Cmc2$_1$ BaZnF$_4$(010)/I4/mmm Ba$_2$ZrS$_4$(001) heterojunction
functional: ML-r²SCAN+rVV10 with HSE06 band edges
valence offset (film less substrate): -4.00 eV

Cd$_3$CaS$_4$ (P-43m, No. 215), cadmium–calcium anti-site defect pair, charge: 0
functional: ML-r2SCAN meta-GGA
energy to exchange two nearby atoms: -0.11 eV

BaZnO$_2$ (barium zinc oxide) (Pnma, No. 62), Ba$_\text{Zn}$ defect, in the growth that favours it most
functional: ML-r²SCAN with HSE06 band edges
remark: further charges may be stable
formation energy with Fermi level in mid gap: 2.59 eV

Ca$_4$EuO(BO$_3$)$_3$ (europium calcium oxoborate) (Cm, No. 8)
functional: ML-r2SCAN meta-GGA
formation energy: -3.15 eV per atom

SrV$_2$O$_6$ (strontium metavanadate) (C222, No. 21), (010) face, from the bulk band edges
functional: ML-HSE06 hybrid DFT
ionization potential: 9.21 eV

bilayer CdSO3(H2O)
functional: ML-r²SCAN+rVV10
remark: this method failed a lab check
work of separation: 0.349 J/m²

C$_{14}$H$_{12}$O$_2$ (P-1, No. 2)
functional: ML-r2SCAN meta-GGA
shear modulus: 5.5 GPa

P6$_3$/mmc NiAs(10-10)/Fd-3m Ge(100) interface
functional: ML-r²SCAN+rVV10 with HSE06 band edges
remark: this method failed a lab check
electron barrier: 0.71 eV

Cs$_3$CrF$_6$ (Fm-3m, No. 225)
functional: ML-r²SCAN+U
bulk modulus: 32.3 GPa

Ti$_6$RhGe$_2$ (P-62m, No. 189)
functional: ML-r2SCAN meta-GGA
shear modulus: 69 GPa

LaAl$_{0.5}$Sc$_{0.5}$O$_3$/BaSn$_{0.25}$Ti$_{0.75}$O$_3$ grown on SrTiO$_3$(001)
functional: an ML model of a dielectric-dependent hybrid with spin–orbit coupling
remark: this method failed a lab check
hole barrier from the first layer into the second: -0.03 eV

glassy Zn$_{0.84}$Al$_{0.16}$O$_{1.08}$
functional: ML-r2SCAN meta-GGA
remark: a learned potential made the glass
static dielectric constant: 11.3

V3Si on InAs(110)
functional: ML-r2SCAN meta-GGA
interface energy: 0.98 J/m²

YNbO$_4$ (yttrium orthoniobate) (C2/c, No. 15), Zr$_\text{Y}$ defect
functional: ML-r²SCAN with HSE06 band edges
remark: further charges may be stable
transition level above valence band (+1/0): 4.29 eV

glassy Si$_{0.8}$W$_{0.1}$B$_{0.1}$O$_{2.05}$
functional: ML-r2SCAN meta-GGA
remark: a learned potential made the glass
static dielectric constant: 4.17

NiAs on 6H-SiC(0001)
functional: ML-r²SCAN with HSE06 band edges
remark: this method failed a lab check
electron barrier: 0.92 eV

N-terminated TaN(10−12) (tungsten carbide structure)–Fe(110) interface
functional: ML-r²SCAN+rVV10
remark: this method failed a lab check
work of separation: 3.14 J/m²

Pd$_3$P$_4$S$_3$Br$_3$ (Pnma, No. 62), V$_\text{Pd}$ defect
functional: ML-r²SCAN with HSE06 band edges
remark: further charges may be stable
transition level above valence band (0/-1): 0.92 eV

NaLiO (Fm-3)
functional: ML-r2SCAN meta-GGA
formation energy: -1.64 eV per atom

Sr$_2$HgBiAs (P2$_1$/m, No. 11)
functional: ML-r²SCAN+rVV10
remark: without LO-TO splitting
highest zone-center phonon frequency: 209 cm⁻¹

Sc$_3$Ir$_4$Sb$_6$ (100) (P2$_1$/m, No. 11)
functional: ML-r2SCAN meta-GGA
surface energy: 0.82 J/m²

Ni$_4$Mo$_4$O$_{17}$(O$_2$) (P1, No. 1)
functional: ML-HSE06 hybrid DFT
predicted band gap: 2.24 eV

glassy Sn$_{0.49}$Al$_{0.38}$Y$_{0.13}$O$_{1.745}$
functional: ML-r²SCAN+rVV10
remark: a learned potential made the glass
density: 5.39 g/cm³

Ca8As2S5 (P21/c)
functional: ML-r2SCAN meta-GGA
mean electron effective mass: 0.55 electron masses

Ni$_2$NF (I4$_1$/amd, No. 141), V$_\text{F}$ defect
functional: ML-r²SCAN with HSE06 band edges
remark: further charges may be stable
transition level above valence band (+1/0): 1.20 eV

CsGeOP (Pna2$_1$, No. 33)
functional: ML-HSEsol
predicted band gap: 3.05 eV

Rh(001) on TiAl-ended Ti3AlC(001) (antiperovskite structure)
functional: ML-r²SCAN+rVV10
remark: this method failed a lab check
work of separation: 5.26 J/m²

Sr$_{0.5}$Ca$_{0.5}$Zr$_{0.5}$Ti$_{0.5}$O$_3$/PbTiO$_3$ grown on NdGaO$_3$(001)
functional: an ML model of a dielectric-dependent hybrid with spin–orbit coupling
remark: this method failed a lab check
hole barrier from the first layer into the second: -1.50 eV

AlSi$_2$P (21-31) (R3m, No. 160), from the bulk band edges
functional: ML-r²SCAN+rVV10
ionization potential: 5.30 eV

glassy SiScMgO$_x$N$_y$ (Si:Sc:Mg = 53:30:17, O:N = 64:36)
functional: an ML model of a learned potential
density: 3.08 g/cm³

Cd7Be7Se10S4 (Fdd2)
functional: ML-HSE06 hybrid DFT
predicted band gap: 2.93 eV

Y$_6$SnTe$_3$N$_2$ (C2/m, No. 12)
functional: ML-r²SCAN+rVV10
bulk modulus: 83 GPa